Compound, Symmetry, System, Theory, Remark, Result
SrB2O4, R3c, -, ML-HSE, -, static εr 6.8
Ti2Ga, P63/mmc, (10-10) surface, ML-r²SCAN, -, WF 3.85 eV
TiNiRuCr, Pmmm, -, ML-r²SCAN, -, modulus of elasticity in shear 92 GPa
cubic ScAl3(110)/cubic Cs2PtCl6(110) interface, -, -, ML-r2SCAN+rVV10 with HSE06 band edges, this method failed a lab check, ΦBn 0.59 eV
Ta5NbZn6, C2/m, (1 3 1) surface, ML-r²SCAN, -, WF 4.58 eV
Al0.75Ga0.25As/GaP heterostructure grown on GaAs(001), -, -, ML-HSE06 + spin-orbit coupling, this method failed a lab check, VBO (Al0.75Ga0.25As − GaP) -0.15 eV
Mg7TeSeO11, R-3, -, ML-r2SCAN0, -, static εr 10.1
C6H7Cl2N, P-1, "N and C on each other's sites, charge: 0", ML-r2SCAN+rVV10, -, site-exchange energy for two neighboring atoms 0.70 eV
Li2SrGeO4, I-42m, "Ge on the Li site (GeLi), at the allowed chemical potentials that minimize its formation energy", ML-r2SCAN with HSE06 band edges, further charges may be stable, defect formation energy at mid-gap 2.30 eV
In0.4375Ga0.5625As0.1875P0.8125/In0.4375Ga0.5625As0.9375P0.0625 heterostructure grown on InP(001), -, -, ML-HSE06 + spin-orbit coupling, this method failed a lab check, CBO (In0.4375Ga0.5625As0.9375P0.0625 − In0.4375Ga0.5625As0.1875P0.8125) -0.38 eV
ZnNbF6, P312, -, ML-r²SCAN, -, electron effective mass m* 21.8 m0
Zr4NbN5, I4/m, -, ML-r²SCAN, -, incompressibility 273 GPa